Machine-learning estimates, not calculations

[surrogate r2SCAN+rVV10] Fm-3m Au(111) on P-3m1 La2O2Se(0001) (remark: this method failed a lab check: work of separation): work of separation (WoS) = 0.87 J/m2
[surrogate r2SCAN+rVV10] Ag(001)–HfSi(210) interface (remark: this method has passed no lab check, and failed one on pairs that react): interfacial cleavage energy = 2.22 J/m2
[surrogate r2SCAN+rVV10] rhombohedral Sr2NI(11-20) deposited on trigonal Pr2O3(0001): work of separation (WoS) = 0.9 J/m2
[surrogate r2SCAN+rVV10] tetragonal AlInP2(100) [zincblende (110)] deposited on tetragonal Cu2CdGeSe4(001): work of separation (WoS) = 0.57 J/m2
[surrogate r2SCAN+rVV10] cubic ZrIr3(111) deposited on cubic LaMg(110): work of separation (WoS) = 3.4 J/m2
[surrogate r2SCAN+rVV10] tetragonal Zr3Si(110) deposited on hexagonal GaN(11-20) (remark: this method failed a lab check: work of separation): work of separation (WoS) = 3.51 J/m2
[surrogate r2SCAN+rVV10] hexagonal Ru7B3(10-10) deposited on orthorhombic GeF2(101) (remark: this method failed a lab check: work of separation): work of separation (WoS) = 1.43 J/m2
[surrogate r2SCAN+rVV10] C2/m Nb6C5(11-1) on Fm-3m Ca(111): work of separation (WoS) = 2.43 J/m2
[surrogate r2SCAN+rVV10] Fddd TiSi2(001) on R-3 SbI3(0001) (remark: this method failed a lab check: work of separation): work of separation (WoS) = 0.7 J/m2
[surrogate r2SCAN+rVV10] Pnma Cr3C2(001) on Pmmn Cu3Sn(001): work of separation (WoS) = 3.05 J/m2
[surrogate r2SCAN+rVV10] P-3m1 SrMg2Sb2(0001) on Fm-3m NaBr(100): work of separation (WoS) = 0.43 J/m2
[surrogate r2SCAN+rVV10] tetragonal TeO2(101) deposited on orthorhombic Te2SO7(010): work of separation (WoS) = 0.2 J/m2
[surrogate r2SCAN+rVV10] hexagonal BaAg5(10-10) deposited on rock-salt TmN(100) (remark: this method failed a lab check: work of separation): work of separation (WoS) = 1.01 J/m2
[surrogate r2SCAN+rVV10] Heusler Co2MnSn(110) deposited on L12 Ni3Si(110): work of separation (WoS) = 4.21 J/m2
[surrogate r2SCAN+rVV10] β′-TaRu(111) deposited on β-Mo2N(100): work of separation (WoS) = 4.33 J/m2
[surrogate r2SCAN+rVV10] 4H SiC(0001)B deposited on hexagonal LiO(0001): work of separation (WoS) = 4.03 J/m2
[surrogate r2SCAN+rVV10] I4122 CdAs2(110) on P42/mnm SnO2(101): work of separation (WoS) = 0.96 J/m2
[surrogate r2SCAN+rVV10] cubic ScNiBi(110) deposited on rhombohedral CaCN2(01-12): work of separation (WoS) = 0.71 J/m2
[surrogate r2SCAN+rVV10] orthorhombic Na3AgO2(110) deposited on orthorhombic BaMgF4(010): work of separation (WoS) = 0.72 J/m2
[surrogate r2SCAN+rVV10] hexagonal YCu5(10-10) deposited on orthorhombic NiSi(111): work of separation (WoS) = 3.25 J/m2
[surrogate r2SCAN+rVV10] cubic MgS(100) deposited on tetragonal Ba2ZrO4(001): work of separation (WoS) = 0.54 J/m2
[surrogate r2SCAN+rVV10] tetragonal Sr4As2O(001) deposited on monoclinic InTaO4(11-1): work of separation (WoS) = 0.99 J/m2
[surrogate r2SCAN+rVV10] hexagonal La(0001) deposited on tetragonal Co2B(101): work of separation (WoS) = 3.56 J/m2
[surrogate r2SCAN+rVV10] body-centered tetragonal In(001) deposited on hexagonal PdTe(10-11): work of separation (WoS) = 1.53 J/m2